Predictions of a model fitted to DFT for known or invented materials (not first-principles results).

- 1L-SnSe supported on ZrSiSe: ML-r²SCAN+rVV10 with HSE06 band edges (remark: this method failed a lab check) electron barrier 1.40 eV
- monolayer Bi2Se3 on Pd(111): ML-r²SCAN+rVV10 with HSE06 band edges (remark: this method failed a lab check) electron barrier -0.49 eV
- 1L-Bi<sub>2</sub>Te<sub>3</sub> supported on Hf (10-10): ML-r²SCAN+rVV10 with HSE06 band edges (remark: this method failed a lab check) electron barrier -0.55 eV
- 1L-SnSe supported on W (110): ML-r²SCAN+rVV10 with HSE06 band edges (remark: this method failed a lab check) electron barrier 0.74 eV